Rough figures, taken from calculations and perturbed at random

wurtzite AlN, Zr-on-Al substitution and Zn at a site normally held by Al side by side by approximate HSE06 (remark: at or just beyond a band edge in HSE06) => energy of the -1/-2 transition above the valence band top 6.11 eV
Hf0.5Zr0.5O2 in hafnia's polar orthorhombic form, with Hf and Zr in alternate (001) planes, one La atom in place of a host Hf atom and La occupying one Hf site on neighbouring sites by approximate HSE06 (remark: the host may rearrange around La_Hf–La_Hf(0); La_Hf–La_Hf(-2) can rearrange into a lower defect; La_Hf–La_Hf can rearrange into a lower defect) => E(0/-2) − E_VBM 1.41 eV
C in Fd-3m, nitrogen substituting for carbon by approximate HSE06 => (+1/0) level measured from the valence band maximum 3.46 eV
α-Al2O3, nearest-neighbour configuration of C at a site normally held by O and La on the Al sublattice by approximate HSE06 (remark: C_O–La_Al(-2) has rearranged away from the named sites) => -1/-2 level relative to the VBM 5.68 eV
monoclinic HfO2 in P21/c, interstitial N atom immediately neighbouring the Si_Hf substitutional defect by approximate HSE06 => +1/-1 level, VBM-referenced 2.68 eV
zinc-blende ZnTe, complex of Cl replacing a Te atom and P on the Te site by approximate HSE06 (remark: the host may rearrange around Cl_Te–P_Te(-2)) => transition level above valence band (0/-2) 1.96 eV
3C-SiC in F-43m, nearest-neighbor pair of a V_Si vacancy and a B atom occupying a Si site by approximate HSE06 (remark: B_Si–v_Si can rearrange into a lower defect) => (-1/-2) level measured from the valence band maximum 2.08 eV
germanium, P on the Ge site paired with P at a Ge site by approximate HSE06 => energy of the +1/0 transition above the valence band top 0.18 eV